Machine-learned estimates follow: all values approximate what the named method would give, and none is a calculation or measurement. Some random noise has been added.

We consider an interstitial Ni atom immediately neighbouring a single Ru atom replacing Ge in SiGe, ordered as zinc blende (the real alloy is random), for which the estimated HSE06 neutral-pair binding energy is about 0.8 eV.
In this work, the stepwise interstitial binding energy for a vacancy with one P on neighbouring lattice sites in silicon after capturing interstitial Ta (remark: all defects neutral) at the estimated HSE06 level is 3.3 eV.
If you need the pair binding energy for the first-neighbour pair formed by Al at a site normally held by Ge and a single Cu interstitial in germanium (remark: all defects neutral), estimated HSE06 gives 1.1 eV.
Entry for a vacancy decorated with one Al on adjacent substitutional sites in silicon after capturing an extra Li atom between lattice sites: estimated HSE06 trap binding energy (last interstitial only, all species neutral, positive if trapped) = about 1.93 eV.
We report the estimated HSE06 pairing energy (isolated neutral defects minus neutral pair, positive if bound) for the nearest-neighbour configuration of the C-on-Si substitution and the Sc_i defect in SiGe, ordered as zinc blende (the real alloy is random) as 0.8 eV.
